Task: estimate the ML-r2SCAN+rVV10 result for a film of WSi2(101) (I4/mmm) on Li3Sb(100) (Fm-3m) (remark: this method failed a lab check).
Answer: interface separation energy 1.40 J/m2

Task: estimate the ML-r2SCAN+rVV10 result for a film of Ta5B6(010) (Cmmm) on PbSe(100) (Fm-3m) (remark: this method failed a lab check).
Answer: interface separation energy 1.86 J/m2

Task: estimate the ML-r2SCAN+rVV10 result for a film of CaIn2P2(10-10) (P63/mmc) on AlInAs2(100) (P-4m2) [zincblende (110)] (remark: this method failed a lab check).
Answer: interface separation energy 0.72 J/m2

Q: What does ML-r2SCAN+rVV10 give for P63/mmc PtSb(10-11) on Fm-3m Co2MnSi(110) (remark: this method failed a lab check)?
A: The interface separation energy is 2.88 J/m2.

Task: estimate the ML-r2SCAN+rVV10 result for a film of SrCl2(110) (Fm-3m) on CdSe(110) (F-43m) (remark: this method failed a lab check).
Answer: interface separation energy 0.41 J/m2

Task: estimate the ML-r2SCAN+rVV10 result for a film of Al(111) (Fm-3m) on P(010) (Cmce) (remark: this method failed a lab check).
Answer: interface separation energy 0.63 J/m2

Task: estimate the ML-r2SCAN+rVV10 result for a film of CeO2(111) (Fm-3m) on GdVO4(110) (I41/amd) (remark: this method failed a lab check).
Answer: interface separation energy 1.43 J/m2

Q: What does ML-r2SCAN+rVV10 give for a film of Pd(110) (Fm-3m) on K3P(0001) (P63/mmc) (remark: this method failed a lab check)?
A: The interface separation energy is 1.86 J/m2.

Task: estimate the ML-r2SCAN+rVV10 result for a film of Au(100) (Fm-3m) on Pd3P2S8(0001) (P-3m1) (remark: this method failed a lab check).
Answer: interface separation energy 0.44 J/m2

Q: What does ML-r2SCAN+rVV10 give for a film of ZrN(100) (Fm-3m) on MgF2(110) (P42/mnm) (remark: this method failed a lab check)?
A: The interface separation energy is 0.77 J/m2.

Task: estimate the ML-r2SCAN+rVV10 result for a film of CaTe(100) (Fm-3m) on Sr3P2O8(01-12) (R-3m) (remark: this method failed a lab check).
Answer: interface separation energy 0.64 J/m2

Task: estimate the ML-r2SCAN+rVV10 result for F-43m TbNiSb(100) on Pm-3m SrTiO3(100) (remark: this method failed a lab check).
Answer: interface separation energy 1.59 J/m2

Q: What does ML-r2SCAN+rVV10 give for a film of Cr(111) (Im-3m) on CoF2(110) (P42/mnm) (remark: this method failed a lab check)?
A: The interface separation energy is 1.60 J/m2.

Q: What does ML-r2SCAN+rVV10 give for a film of PrHg(110) (Pm-3m) on KLuS2(0001) (R-3m) (remark: this method failed a lab check)?
A: The interface separation energy is 0.29 J/m2.

Task: estimate the ML-r2SCAN+rVV10 result for Fm-3m SrTe(100) on P-3m1 Ge2As2Te5(0001) (remark: this method failed a lab check).
Answer: interface separation energy 0.33 J/m2

Task: estimate the ML-r2SCAN+rVV10 result for a film of BaAg2(011) (Imma) on BaO2(001) (I4/mmm) (remark: this method failed a lab check).
Answer: interface separation energy 1.59 J/m2

Q: What does ML-r2SCAN+rVV10 give for P-3m1 Co2AlSi2(0001) on P-1 HfZrO4(101) [baddeleyite (-101)] (remark: this method failed a lab check)?
A: The interface separation energy is 1.55 J/m2.

Task: estimate the ML-r2SCAN+rVV10 result for a film of WS2(0001) (P63/mmc) on TbZn(111) (Pm-3m) (remark: this method failed a lab check).
Answer: interface separation energy 1.32 J/m2

Q: What does ML-r2SCAN+rVV10 give for a film of Y2S3(10-1) (P21/m) on TmOI(001) (P4/nmm) (remark: this method failed a lab check)?
A: The interface separation energy is 0.26 J/m2.

Q: What does ML-r2SCAN+rVV10 give for a film of AlO2H(100) (Pnma) on Zr3GeO8(001) (I-42m) (remark: this method failed a lab check)?
A: The interface separation energy is 0.99 J/m2.

Task: estimate the ML-r2SCAN+rVV10 result for a film of BN(0001) (P63/mmc) on AlInP2(100) (P-4m2) [zincblende (110)] (remark: this method failed a lab check).
Answer: interface separation energy 0.25 J/m2

Q: What does ML-r2SCAN+rVV10 give for a film of HfN(100) (Fm-3m) on PtSn(10-11) (P63/mmc) (remark: this method failed a lab check)?
A: The interface separation energy is 2.65 J/m2.

Task: estimate the ML-r2SCAN+rVV10 result for a film of AlNbO4(20-1) (C2/m) on GaP(110) (F-43m) (remark: this method failed a lab check).
Answer: interface separation energy 0.47 J/m2

Q: What does ML-r2SCAN+rVV10 give for a film of Ir(100) (Fm-3m) on GeTe(111) (Fm-3m) (remark: this method failed a lab check)?
A: The interface separation energy is 3.03 J/m2.